Ru(0001) on Al-ended Ti2AlN(0001) (211 MAX structure) by ML-r²SCAN+rVV10 (remark: this method failed a lab check) → ideal work of separation (W_sep) 4.78 J/m²
ZnGa7Sb7P2(11-1) (P2_1/c) by ML-r²SCAN → ionization energy 4.80 eV
Zn2AlPN4 (Pmn21) by ML-HSE06 with spin-orbit coupling where it matters, over all directions → me* 0.34 m_0
MgIn4Sn4 (I4/mmm) by ML-r²SCAN → K0 45.2 GPa